# Values estimated by a neural network for possibly hypothetical materials

Compound; Space group; Case; Method; Remark; Result
clinopyroxene NaMnGe2O6; -; oxygen vacancy hopping, ion charge: -2, path: the easiest; ML-r2SCAN on a learned potential's paths; -; barrier height for migration 0.81 eV
Ta host with Ca solute at T = 800 K; -; -; ML-r²SCAN; -; grain-boundary segregation free energy ΔG_seg -1.16 eV
Au12 Ba2 Pd6 V2 Zn1; Immm; -; ML-r²SCAN; -; bulk modulus B0 114 GPa
Y2C–Ge(100) interface; -; -; ML-r2SCAN with HSE06 band edges; this method failed a lab check; n-type barrier height 0.24 eV
Ni; Fm-3m; iridium dissolved at low concentration; ML-r²SCAN; -; solution enthalpy referenced to the pure solute element 0.13 eV
Cr1 O1 S6 Y4; Pmn2_1; -; ML-r²SCAN; -; shear elastic modulus 39.5 GPa
SrSn0.75Ti0.25O3/La0.5Bi0.5ScO3 on SrSnO3(001); -; -; an ML model of a dielectric-dependent hybrid+SOC; this method failed a lab check; valence band offset of SrSn0.75Ti0.25O3 with respect to La0.5Bi0.5ScO3 -1.10 eV
SrLaMnNbO6; Pc; -; ML-r2SCAN+U and HSE06; -; optical permittivity ε_opt 4.47